Approximate values from a learned model (not calculations):

(110) cubic Cl6PdRb2 surface [Fm-3m] / ML-r2SCAN+rVV10 / E_surf: 0.2 J m-2
cubic Mg [Fd-3m], dilute limit of In doping / ML-r²SCAN / solution energy relative to the elemental solute: -0.3 eV
crystalline Mo3TiC4 gate electrode on a-ZrO2 / ML-r²SCAN (remark: a learned potential made the glass) / unrelaxed work of separation: 1.4 J m-2
orthorhombic BaNiSmTe3 [Cmcm] / ML-r²SCAN / hole eff. mass: 1.3 m_0
CdF2(110) covered by In(101) / ML-r2SCAN+rVV10 with HSE06 band edges / φ_Bn: 0.3 eV
monoclinic ClNO [P2_1/c] / ML-rev-vdW-DF2 / estimated bandgap energy: 1.5 eV
S0.36Si0.35Te0.21Ge0.08 glass / ML-r2SCAN+D3 (remark: a learned potential made the glass) / formation energy per atom: -0.3 eV per atom
(110) orthorhombic Co4Ga3Sc2 surface [Cmce] / ML-r²SCAN / r²SCAN ΔE_ads(H): -0.9 eV